Predictions of a model fitted to DFT (not first-principles results):

1. Pt (001) deposited on LaGaO3 (010) (orthorhombic perovskite type): ML-r2SCAN+rVV10 with HSE06 band edges electron barrier 3.30 eV
2. Rh4FeCu3O9 [P-6m2]: ML-r2SCAN+U, with HSE06's ε∞ static dielectric constant 11.5
3. Li6HoB3O9 [P21/c], Zr_{Ho}: ML-r2SCAN with HSE06 band edges (remark: further charges may be stable; 4f levels left out) transition level above valence band (0/-1) 6.10 eV
4. Pt2Si on CdSe(10-10): ML-r2SCAN interface energy 1.09 J/m²
5. TaInSr2O6 [C2/m], Ge_{Ta}: ML-HSE06 (remark: further charges may be stable) transition level above valence band (0/-1) 0.80 eV
6. a-Ti0.7Ca0.24Ta0.06O1.79: ML-r2SCAN (remark: a learned potential made the glass) formation energy -2.92 eV/atom
7. CaSnSb2O8 [C2/m]: ML-r2SCAN shear modulus 61 GPa
8. Bi3NbO7 [P-1]: ML-r2SCAN mean electron effective mass 1.40 m_e
9. Sc2MnSe4 [Fd-3m]: ML-r2SCAN mean linear thermal expansion at 300 K 8.3 ppm/K
10. Sn2TiO6 [P-31m]: ML-r2SCAN mean lattice thermal conductivity with one isotope of each element at 300 K by the Boltzmann equation in r2SCAN 13.2 W/(m K)
11. TaRhBa2O6 [Fm-3m]: ML-HSE06 electronic permittivity 5.28
12. amorphous B54N31H15 at 2.915 g/cm³: ML-r2SCAN+rVV10 (remark: a learned potential made the glass) Young's modulus 516 GPa
13. BiCa4Sr12As3Sb10(0 0 1) slab [Pm]: ML-r2SCAN+rVV10 surface energy 0.64 J/m2
14. crystalline Ru3Mo/a-Al2O3 gate stack, with 7 interfacial O atoms per nm²: ML-r2SCAN (remark: a learned potential made the glass; this method failed a lab check) effective work function 5.65 eV
15. Bi(0001) on ZrO2(111) (baddeleyite structure): ML-r2SCAN+rVV10 with HSE06 band edges electron barrier 1.42 eV
16. Y5Te7 [P-1]: ML-r2SCAN+rVV10, quasi-harmonic to first order mean linear thermal expansion at 300 K by r2SCAN 11.4 10⁻⁶/K